Surrogate-model predictions

Task: estimate the ML-estimated r²SCAN+rVV10 result for the P4_2/mmc PtS(001)/Fm-3m Rb2SnCl6(100) interface.
Answer: work of separation 0.28 J/m²

Task: estimate the ML-estimated r²SCAN+rVV10 result for the Pm-3m SrMg(100)/Fd-3m Ti2C(100) interface.
Answer: work of separation 1.94 J/m²

Task: estimate the ML-estimated r²SCAN+rVV10 result for P63/mmc Ru(10-10) on P4/nmm BiOCl(001) (remark: this method failed a lab check: work of separation).
Answer: work of separation 0.76 J/m²

Q: What does ML-estimated r²SCAN+rVV10 give for the P-43m Cu3TaS4(110)/F-43m HoNiSb(110) interface?
A: The work of separation is 1.26 J/m².

Task: estimate the ML-estimated r²SCAN+rVV10 result for the P6_3/mmc MnAs(10-11)/I4/mmm Pt2Si(101) interface.
Answer: work of separation 2.13 J/m²

Q: What does ML-estimated r²SCAN+rVV10 give for the I4/mmm Y2BiO2(101)/P4_2/mnm TiO2(100) interface (remark: this method failed a lab check: work of separation)?
A: The work of separation is 1.64 J/m².

Task: estimate the ML-estimated r²SCAN+rVV10 result for P63/mcm Zr5Si3(0001) on P-3m1 Co2AlSi2(0001).
Answer: work of separation 3.48 J/m²

Q: What does ML-estimated r²SCAN+rVV10 give for the P6/mmm HfB2(10-11)/Fm-3m Rb2O(111) interface (remark: this method failed a lab check: work of separation)?
A: The work of separation is 0.51 J/m².

Q: What does ML-estimated r²SCAN+rVV10 give for the P-6m2 MoP(10-11)/Pm-3m VTc(100) interface?
A: The work of separation is 5.13 J/m².

Task: estimate the ML-estimated r²SCAN+rVV10 result for the Pnma YScO3(100)/P-4m2 InGaSb2(100) [zincblende (110)] interface.
Answer: work of separation 0.64 J/m²

Task: estimate the ML-estimated r²SCAN+rVV10 result for the Fm-3m Ni(100)/P6_3/mmc BaAgSb(0001) interface (remark: this method failed a lab check: work of separation).
Answer: work of separation 0.88 J/m²

Q: What does ML-estimated r²SCAN+rVV10 give for I4/mmm HfH2(112) on Fd-3m Ge(111) (remark: this method failed a lab check: work of separation)?
A: The work of separation is 2.06 J/m².

Q: What does ML-estimated r²SCAN+rVV10 give for the Pbcn FeAl3Si2(110)/P6/mmm NbAu2(10-10) interface?
A: The work of separation is 4.2 J/m².

Task: estimate the ML-estimated r²SCAN+rVV10 result for the P4/mbm Nb3B2(110)/Pm-3m Sc3InN(110) interface.
Answer: work of separation 3.07 J/m²

Q: What does ML-estimated r²SCAN+rVV10 give for the Fm-3m Ac(100)/Cmcm ZrSi(010) interface?
A: The work of separation is 1.98 J/m².

Q: What does ML-estimated r²SCAN+rVV10 give for Pm-3m MgAg(111) on Pnma BiCuS2(100) (remark: this method failed a lab check: work of separation)?
A: The work of separation is 1.44 J/m².

Q: What does ML-estimated r²SCAN+rVV10 give for the Fdd2 PtF4(100)/C2/c SnNb2O6(100) interface?
A: The work of separation is 1.3 J/m².

Q: What does ML-estimated r²SCAN+rVV10 give for the Fm-3m Pt(110)/R-3m KYS2(10-14) interface (remark: this method failed a lab check: work of separation)?
A: The work of separation is 2.07 J/m².

Q: What does ML-estimated r²SCAN+rVV10 give for the Pm-3m YAg(110)/Ia-3 Dy2O3(110) interface (remark: this method failed a lab check: work of separation)?
A: The work of separation is 2.04 J/m².

Task: estimate the ML-estimated r²SCAN+rVV10 result for Pnma Ni2Ge(100) on I4/m Nb5Te4(110).
Answer: work of separation 1.72 J/m²

Q: What does ML-estimated r²SCAN+rVV10 give for the P6_3/mmc La(0001)/I4/mmm Gd2BiO2(001) interface?
A: The work of separation is 2.55 J/m².

Task: estimate the ML-estimated r²SCAN+rVV10 result for the interface between Ba(110) and LiGaO2(010) (β-NaFeO2 structure) (remark: this method failed a lab check: a work of adhesion's change between two substrates).
Answer: work of separation 1.68 J/m²

Q: What does ML-estimated r²SCAN+rVV10 give for Pm-3m Ni3Ge(100) on Cmc21 BaZnF4(010) (remark: this method failed a lab check: work of separation)?
A: The work of separation is 0.62 J/m².

Q: What does ML-estimated r²SCAN+rVV10 give for Im-3m W(100) on P63/mmc Nd(0001)?
A: The work of separation is 3.45 J/m².